BaHf<sub>0.75</sub>Ti<sub>0.25</sub>O<sub>3</sub>/La<sub>0.5</sub>Bi<sub>0.5</sub>LuO<sub>3</sub> heterojunction, strained to SrTiO<sub>3</sub> (001) | an ML model of a dielectric-dependent hybrid + spin-orbit coupling (remark: this method failed a lab check) | E<sub>c</sub>(La<sub>0.5</sub>Bi<sub>0.5</sub>LuO<sub>3</sub>) - E<sub>c</sub>(BaHf<sub>0.75</sub>Ti<sub>0.25</sub>O<sub>3</sub>) 0.7 eV
melt-quenched amorphous zinc calcium boron oxide (Zn<sub>0.79</sub>Ca<sub>0.13</sub>B<sub>0.08</sub>O<sub>1.04</sub>) | ML-r2SCAN meta-GGA (remark: a learned potential made the glass) | static relative permittivity ε<sub>r</sub> 12
LiLaAl2PdO7 in P21/m | ML-r2SCAN meta-GGA | average electron effective mass 1.6 m0
Ni(Tl) alloy at 650 K | ML-r2SCAN meta-GGA | grain boundary segregation free energy -1.0 eV
1L BiOCl/Ga(010) | ML-r2SCAN+rVV10 | work of separation without relaxation 0.2 J m-2
α-Ga<sub>2</sub>O<sub>3</sub>(0001) contacted by Be<sub>5</sub>Au | ML-r2SCAN meta-GGA | γ<sub>int</sub> -4.1 J m-2
SrLa<sub>3</sub>Ca<sub>3</sub>CrO<sub>12</sub> in R3 | ML-HSE06 hybrid DFT | estimated energy band gap 1.3 eV
Hg2MgS3 in Cmc21, S on Mg's site | ML-r2SCAN with HSE06 band edges (remark: further charges may be stable) | charge-state transition level (+1/0) referenced to the VBM 0.9 eV
BeZnIn<sub>3</sub>Ga<sub>9</sub>Se<sub>14</sub> in P-1, (001) surface plane | ML-r2SCAN+rVV10 | IP 5.4 eV
SrCl2 in Pnma | ML-r2SCAN meta-GGA | compression modulus 33 GPa
Sc<sub>2</sub>Al<sub>3</sub> in Fdd2 | ML-r2SCAN+rVV10 | shear modulus of elasticity 53 GPa
MgTi<sub>4</sub>N<sub>5</sub> in Immm, (013) surface plane | ML-RPBE | nitrogen adsorption energy calculated with the RPBE functional 1.2 eV
melt-quenched amorphous aluminum lanthanum titanium oxide (La/(Al+La+Ti) = 0.39, Ti/(Al+La+Ti) = 0.14) | ML-r2SCAN with HSE06's shift (remark: a learned potential made the glass; this method failed a lab check) | estimated E<sub>g</sub> (Tauc) 4.7 eV
Mg<sub>2</sub>Ir<sub>3</sub>PdSi<sub>4</sub> in P-4m2, (112) surface plane | ML-r2SCAN meta-GGA | WF 4.6 eV
melt-quenched amorphous C-Ba-W (46 at.% Ba and 8 at.% W, balance C, ρ = 2.802 g/cm³) | ML-r2SCAN+rVV10 (remark: a learned potential made the glass) | E-modulus 59 GPa
S<sub>2</sub>GeSe<sub>2</sub> in C2/m, (100) surface plane | ML-r2SCAN meta-GGA | IP 5.7 eV
Ta2NbTe6 in P-31m | ML-r2SCAN+D4 | estimated energy band gap 0.0 eV
melt-quenched amorphous Te-Ge-Sb-Se (31 at.% Ge, 26 at.% Sb and 6 at.% Se, balance Te) | ML-r2SCAN+rVV10 (remark: a learned potential made the glass) | density 5.6 g/cc
hexagonal C(0001) on a tetragonal ZnF<sub>2</sub>(101) substrate | ML-r2SCAN+rVV10 with HSE06 band edges (remark: this method failed a lab check) | electron barrier height 1.1 eV
MgHg<sub>2</sub>Sb<sub>2</sub>Te<sub>6</sub> in P3<sub>1</sub> | ML-r2SCAN and r2SCAN+rVV10 | ε<sub>inf</sub> 16
film of orthorhombic PtF<sub>4</sub>(010) on cubic Si(111) | ML-r2SCAN+rVV10 with HSE06 band edges | E<sub>v</sub>(PtF<sub>4</sub>) - E<sub>v</sub>(Si) -1.6 eV
SnIn gate electrode on a-ZrO<sub>2</sub> | ML-r2SCAN meta-GGA (remark: a learned potential made the glass) | ideal work of separation with unrelaxed surfaces 0.4 J m-2
Cs<sub>2</sub>LaBiSe<sub>4</sub> in P2/m | ML-r2SCAN+rVV10 | E<sub>form</sub> -1.5 eV per atom
ZrW<sub>2</sub>O<sub>8</sub> in P-3m1, (0001) surface plane, from the bulk band edges | ML-HSE06 hybrid DFT | IP 10.0 eV
melt-quenched amorphous SiLaON (40.73 at.% Si, 0.83 at.% La, 9.94 at.% O and 48.51 at.% N) | ML-r2SCAN meta-GGA (remark: a learned potential made the glass) | static relative permittivity ε<sub>r</sub> 8
Ni2Nb in P1 | ML-HSE06 hybrid DFT | estimated energy band gap 0.0 eV
RbSbS<sub>3</sub> in Imm2 | ML-DFT (PBEsol) | estimated energy band gap 1.4 eV
In<sub>15</sub>RhSe<sub>16</sub>S<sub>8</sub> in P1 | ML-r2SCAN+rVV10 | m<sub>h</sub> 5 m0
1L MoS<sub>2</sub>/TiC(100) | ML-r2SCAN+rVV10 with HSE06 band edges (remark: this method failed a lab check) | electron barrier height 0.5 eV
amorphous Pb62Ti20La18 oxide | ML-r2SCAN+rVV10 (remark: a learned potential made the glass) | E-modulus 41 GPa
Si4TeW3O20 in Pnma | ML-r2SCANh | ε(0) 9
film of hexagonal GaN(10-10) on cubic Li<sub>2</sub>O(111) | ML-r2SCAN+rVV10 with HSE06 band edges | E<sub>v</sub>(GaN) - E<sub>v</sub>(Li<sub>2</sub>O) 1.0 eV